Surrogate-model predictions

Task: estimate the estimated r2SCAN+rVV10 result for a fcc Cu(100)/cubic ZnS(111)A stack (remark: this method failed a lab check: work of separation).
Answer: ideal work of separation 1.27 J/m²

Task: estimate the estimated r2SCAN+rVV10 result for Ta(110) on Nb2C(01−12) (anti-CdI2 structure) (remark: this method has passed no lab check, and failed one on pairs that react).
Answer: ideal work of separation 3.95 J/m²

Task: estimate the estimated r2SCAN+rVV10 result for the interface between Re(0001) and MnP-type NiSi(210) (remark: this method has passed no lab check, and failed one on pairs that react).
Answer: ideal work of separation 3.91 J/m²

Task: estimate the estimated r2SCAN+rVV10 result for an orthorhombic PtSi(100)/cubic BeS(111)A stack (remark: this method failed a lab check: work of separation).
Answer: ideal work of separation 1.49 J/m²